Formula & Space group & Functional & Remark & Estimated Eg (with SOC) [eV] \\
\hline
Cs3TlI4 & Im-3m & ML-r²SCAN+rVV10 & - & 3.02 \\
orthorhombic O6PdV2 & No. 53 & ML-GW (G₀W₀@r²SCAN) & - & 2.13 \\
NiSe2O6F2 & P-3 & ML-GW (G₀W₀@r²SCAN) & - & 5.84 \\
tetragonal MgRhRuV & No. 99 & ML-r2SCAN & - & 0.00 \\
LiLu(SeO3)2 & P-1 & ML-HSE06 & - & 5.66 \\
orthorhombic InPd3Sb2 & No. 63 & ML-r2SCAN & - & 0.00 \\
rhombohedral Ag4Ge2Te5 & No. 166 & ML-HSE06 & - & 0.00 \\
Cs2AgAl3F12 & R-3m & ML-HSE06 & - & 5.68 \\
La2Mg3Sn2 & C2/m & ML-r2SCAN & - & 0.00 \\
orthorhombic AcCdCsTe3 & No. 63 & ML-r²SCAN+rVV10 & - & 1.91 \\
tetragonal Ag3AuCa2Ga4 & No. 115 & ML-r2SCAN & - & 0.00 \\
orthorhombic AgLaSrTe3 & No. 63 & ML-HSE06 & - & 1.42 \\
LaYPtAu & Amm2 & ML-r2SCAN & - & 0.00 \\
monoclinic Ba3CuNi3 & No. 12 & ML-r2SCAN & - & 0.01 \\
orthorhombic Mg2O4Sn & No. 74 & ML-HSE06 & - & 4.45 \\
hexagonal AgSnTb & No. 186 & ML-r2SCAN & 4f levels left out & 0.00 \\
tetragonal CrMo2W & No. 99 & ML-r2SCAN & - & 0.00 \\
tetragonal CdGeLi2O4 & No. 121 & ML-HSE06 & - & 4.01 \\
orthorhombic EuNa2O8PW & No. 73 & ML-r2SCAN & - & 0.59 \\
monoclinic CoIn3O24W4Y4 & No. 9 & ML-HSE06 & - & 3.46 \\
CuLiGdO6 & I-4 & ML-r²SCAN+U & - & 0.61 \\
tetragonal Bi3CoO24Sr8Yb4 & No. 139 & ML-HSE06 & - & 2.08 \\
hexagonal F3MgRb & No. 194 & ML-HSE06 & - & 8.99 \\
orthorhombic Ag13Au16CoSn2 & No. 70 & ML-r2SCAN & - & 0.00 \\